Values estimated by a neural network for possibly hypothetical materials (not simulated directly):

Calculations on single-layer MoS2 in contact with Sb (0001) with ML-r2SCAN+rVV10 yield a unrelaxed work of separation of 0.26 J/m².